Estimates, from a fitted model

compound | ML-estimated lattice constant c [nm]
tetragonal As1 Ce1 Cu1 O1 (space group P4/nmm): 0.93
trigonal K2 Ni1 Ru2 (space group P3̄m1): 1.07
trigonal Ca1 Hf1 O6 Te1 (space group P312): 0.51
LiBiCd (space group P4/nmm): 0.59
HoHf0.1Ti2.9 (space group R-3m): 1.07
trigonal O6 Sb1 Sn1 Y1 (space group P312): 0.53
tetragonal Ge3 Te5 Yb8 (space group I4/mmm): 0.98
MoSi2.0257P0.0413 (space group I4/mmm): 0.95
tetragonal Co1 Cu1 Si2 Y1 (space group I4/mmm): 0.96
Ba2NiCd2(TeO)2 (space group I4/mmm): 2.32
tetragonal B10 Co29 Ge4 Lu3 (space group P4/nmm): 0.63
hexagonal niobium monotelluride (space group P6₃/mmc): 0.62
tetragonal Ba1 Dy1 Fe1 Ni1 O5 (space group P4mm): 0.82
hexagonal V₀.₀₅TaS₁.₈Te₀.₂ (space group P6₃/mmc): 1.85
Nb0.87Ta0.13BO4 (space group I41/amd): 0.55
tetragonal Fe1 Ge2 Na2 Se6 (space group I4/mcm): 1.60
hexagonal Bi1 C1 Ta2 (space group P6₃/mmc): 1.30
hexagonal Ca1 Hf1 O9 Si3 (space group P6̄c2): 0.95
rhombohedral F6 Mg1 Pt1 (space group R3̄): 1.39
NdZnPSe (space group P4/nmm): 1.53
rhombohedral Ag₀.₉₈Au₀.₀₂CrSe₂ (space group R3m): 2.16
rhombohedral Ca2 Cl1 Cu1 O2 (space group R3̄m): 2.66
La3Nb2C6 (space group I4/mmm): 1.09
tetragonal YMnV₀.₂As₀.₈O (space group P4/nmm): 0.96